{"formula": "SrSnS3", "sg": "Pnma, orthorhombic", "case": "Tm_Sr center", "xc": "ML-r2SCAN with HSE06 band edges", "remark": "further charges may be stable; 4f levels left out", "E(+/0) - E_VBM [eV]": 1.6}
{"formula": "monolayer GaSe on VTe2", "xc": "ML-r2SCAN+rVV10", "unrelaxed work of separation W_sep [J m⁻²]": 0.3}
{"formula": "As44Se37Ge19 glass", "xc": "ML-r2SCAN with HSE06's shift", "remark": "a learned potential made the glass; this method failed a lab check", "predicted Tauc optical gap [eV]": 1.2}
{"formula": "Sc2Ni6B", "sg": "R-3m", "case": "(01-18) surface", "xc": "ML-r2SCAN", "specific surface energy [J m⁻²]": 2.2}
{"formula": "monolayer MoSe2 on Ni(111)", "xc": "ML-r2SCAN+rVV10 with HSE06 band edges", "remark": "this method failed a lab check", "n-type Schottky barrier height [eV]": 0.8}
{"formula": "Li3CuAuCl5", "sg": "Pmn21", "case": "(110) surface", "xc": "ML-r2SCAN+rVV10", "ionization potential (IP) [eV]": 5.4}
{"formula": "Ca(111) on top of Sb2O3(100) (valentinite type)", "xc": "ML-r2SCAN+rVV10", "remark": "this method failed a lab check", "ideal work of separation (W_sep) [J m⁻²]": 0.9}
{"formula": "Mg4CdO5 (2-1-11)", "sg": "P-31m, trigonal", "xc": "ML-r2SCAN", "ionization potential (IP) [eV]": 5.1}
{"formula": "matlockite-type PbBrF(001)/cubic CdS(110) stack", "xc": "ML-r2SCAN+rVV10 with HSE06 band edges", "VBO (PbBrF relative to CdS) [eV]": -1.0}
{"formula": "AlB2F9", "sg": "R-3c, rhombohedral", "case": "evaluated at temperature T = 300 K", "xc": "ML-r2SCAN", "lattice thermal conductivity without isotope scattering [W/m·K]": 2.9}
{"formula": "Mg2CrPd5 (0 1 0)", "sg": "Pbam, orthorhombic", "xc": "ML-PBEsol", "work function Φ [eV]": 4.4}
{"formula": "HfMo2/Ga2AsP(001) Schottky junction", "xc": "ML-r2SCAN with HSE06 band edges", "remark": "this method failed a lab check", "n-type Schottky barrier height [eV]": 0.9}
{"formula": "InxGa1−xAs (x = 0.375)/InxAl1−xP (x = 0.75) interface, (001) orientation, at the in-plane lattice constant of GaAs", "xc": "ML-HSE06 + SOC", "remark": "this method failed a lab check", "CBO (In0.75Al0.25P relative to In0.375Ga0.625As) [eV]": 0.5}
{"formula": "CaZn2As2", "sg": "P-3m1", "case": "(10-11) surface", "xc": "ML-r2SCAN+rVV10", "specific surface energy [J m⁻²]": 0.6}
{"formula": "Sn3Sb2Se3", "sg": "Pm-3m, cubic", "case": "tin–selenium anti-site defect pair, charge: 0", "xc": "ML-r2SCAN+rVV10", "close anti-site pair energy [eV]": 1.0}
{"formula": "W(110) on top of TaSi2(0001) (C40 type)", "xc": "ML-r2SCAN+rVV10", "remark": "this method failed a lab check", "ideal work of separation (W_sep) [J m⁻²]": 5.4}
{"formula": "Si0.78Hf0.22O2 glass", "xc": "ML-r2SCAN with HSE06's shift", "remark": "a learned potential made the glass; this method failed a lab check", "predicted Tauc optical gap [eV]": 6.4}
{"formula": "In0.625Al0.25Ga0.125P/AlP1−xSbx (x = 0.1875) interface, (001) orientation, at the in-plane lattice constant of AlP", "xc": "ML-HSE06 + SOC", "remark": "this method failed a lab check", "CBO (AlP0.8125Sb0.1875 relative to In0.625Al0.25Ga0.125P) [eV]": -0.4}
{"formula": "CrSeI", "sg": "Pmmn, orthorhombic", "xc": "ML-r2SCAN+rVV10", "ΔHf [eV/atom]": -0.8}
{"formula": "MnRh3", "sg": "P6_3mc, hexagonal", "xc": "ML-r2SCAN", "predicted energy gap [eV]": 0.0}
{"formula": "MnPdCo (1 0 0)", "sg": "F-43m, cubic", "xc": "ML-PBEsol", "work function Φ [eV]": 4.4}
{"formula": "ScP/SiGe(001) Schottky junction", "xc": "ML-r2SCAN with HSE06 band edges", "remark": "this method failed a lab check", "n-type Schottky barrier height [eV]": 0.5}
{"formula": "rhombohedral PtTe(0001) with a β-ZrMo2O8(11-1) overlayer", "xc": "ML-r2SCAN+rVV10", "remark": "this method failed a lab check", "separation work [J m⁻²]": 0.3}
{"formula": "AgCuAl2O4", "sg": "P-6m2, hexagonal", "case": "H_i center", "xc": "ML-r2SCAN with HSE06 band edges", "remark": "further charges may be stable", "E(+/0) - E_VBM [eV]": 1.0}